Output of a DFT surrogate for possibly hypothetical materials (not first-principles results):

| Crystal | Symmetry | System | Functional | Remark | Result |
|---|---|---|---|---|---|
| monolayer SnS on Ir(100) | - | - | ML-r²SCAN+rVV10 | - | ideal work of separation (unrelaxed) 2.9 J m-2 |
| IrCoSrP₂ | I4̄m2, no. 119 | - | ML-r2SCAN | - | estimated band gap E_g 0.0 eV |
| (0 1 0) Tm₄TaAlSi₆Sn₂O₂₆ surface | Cmm2, no. 35 | - | ML-r2SCAN | 4f levels left out | E_vac − E_VBM 7.3 eV |
| (0001) HgZnCaP₂ surface | P3m1, no. 156 | - | ML-r2SCAN | - | surface energy per unit area 0.4 J m-2 |
| Ga₃Cu₄Ba₂Ge | P4̄m2, no. 115 | - | ML-r2SCAN | - | estimated band gap E_g 0.0 eV |
| PdFeTl₂O₆ | P2₁2₁2₁, no. 19 | - | ML-r²SCAN+U | - | electron effective mass 0.4 m_0 |
| AgPd₃B | Amm2, no. 38 | - | ML-r²SCAN, quasi-harmonic to first order | - | average linear CTE at 300 K (r2SCAN) 13 ppm/°C |
| V | Fm-3m | dilute Ag solute | ML-r2SCAN | - | heat of solution with respect to the pure elemental solute 0.9 eV |
| ScIn3 on diamond(110) | - | - | ML-r2SCAN | - | specific interfacial energy 3.7 J m-2 |
| Al₀.₅Ga₀.₅Sb/InP₀.₄₃₇₅Sb₀.₅₆₂₅ on GaSb(001) | - | - | ML-HSE06 with spin–orbit coupling | this method failed a lab check | CBO (second layer relative to the first layer) -0.8 eV |
| Lu2WO6 | P212121 | interstitial H | ML-HSE06 | further charges may be stable | (-/0) acceptor level above the valence band 4.6 eV |
| Mg₃P₂O₈ | Cmce, no. 64 | - | ML-r²SCAN+rVV10, quasi-harmonic to first order | - | average linear CTE at 300 K (r2SCAN) 8 ppm/°C |